Within ML-r2SCAN, Ti2PtIr (Cmcm) is found to have a resistivity times mean free path of 16.0 ×10⁻¹⁶ Ω m².
Within ML-r2SCAN, FeSn₇ (Fm3̄m) is found to have a resistivity times mean free path of 15.2 ×10⁻¹⁶ Ω m².
Ba₄C₅ (Pbam) was studied in ML-r2SCAN, where its resistivity times mean free path equals 46.0 ×10⁻¹⁶ Ω m².
Within ML-r2SCAN, Y₂Ni₆SiB (R3̄m) is found to have a resistivity times mean free path of 17.4 ×10⁻¹⁶ Ω m².
LaZnHf₂O₄ (Cmcm) was studied in ML-r2SCAN, where its resistivity times mean free path equals 34.0 ×10⁻¹⁶ Ω m².
Within ML-r2SCAN+rVV10, SrLa₂SbN (Cm) is found to have a resistivity times mean free path of 30.6 ×10⁻¹⁶ Ω m².
Within ML-r2SCAN, Zn₁₀BiSb (P4̄2m) is found to have a resistivity times mean free path of 15.3 ×10⁻¹⁶ Ω m².
Sr₆Ce₂ON (Fm3̄m) was studied in ML-r2SCAN+rVV10, where its resistivity times mean free path equals 42.5 ×10⁻¹⁶ Ω m².
Ti₃Zr₂Sb₃ (P6₃/mcm) was studied in ML-r2SCAN, where its resistivity times mean free path equals 22.1 ×10⁻¹⁶ Ω m².
Within ML-r2SCAN, Ti₅B₂P (I4/mcm) is found to have a resistivity times mean free path of 17.8 ×10⁻¹⁶ Ω m².
Within ML-r2SCAN, La4CoNi11As (P-6m2) is found to have a resistivity times mean free path of 30.0 ×10⁻¹⁶ Ω m².
ScNb₃IrAu (P4̄m2) was studied in ML-r2SCAN, where its resistivity times mean free path equals 13.8 ×10⁻¹⁶ Ω m².
Within ML-r2SCAN, Zr₄C₂P (Cmcm) is found to have a resistivity times mean free path of 28.1 ×10⁻¹⁶ Ω m².
Within ML-r2SCAN, In8Ni21 (P4/m) is found to have a resistivity times mean free path of 17.1 ×10⁻¹⁶ Ω m².
Within ML-r2SCAN, GaAg₉B₂As₃ (Cmcm) is found to have a resistivity times mean free path of 28.3 ×10⁻¹⁶ Ω m².
AgTiBr2F4 (C2/m) was studied in ML-r2SCAN, where its resistivity times mean free path equals 40.2 ×10⁻¹⁶ Ω m².